- a-AmTaO4 on top of GaN: ML-r2SCAN with hybrid band edges (remark: a learned potential made the glass; this method failed a lab check) conduction-edge offset (AmTaO4 relative to GaN) 1.55 eV
- Al4In6Ni9Pd6S10 (R-3m), neutral In vacancy, In-rich: ML-DFT (r2SCAN) formation energy E_f 2.20 eV
- Pt2Ti5B8 (Pmn21): ML-r2SCAN+rVV10 shear modulus 177 GPa
- HfV electrode on a-SiO2: ML-DFT (r2SCAN) (remark: a learned potential made the glass; this method failed a lab check) gate electrode EWF 3.66 eV
- CoFe3C4(20-1) surface (C2/m): ML-r2SCAN+rVV10 vacuum work function 4.79 eV
- KAcN4H8 (C2/c): ML-G0W0 with spin-orbit coupling estimated band gap 4.85 eV
- Sb (0001) on top of AlF3 (01−12): ML-r2SCAN+rVV10 (remark: this method failed a lab check) work of separation 0.22 J/m²
- In (I4/mmm), dilute Ir solute: ML-DFT (r2SCAN) enthalpy of dissolution of the solute from its elemental form 0.75 eV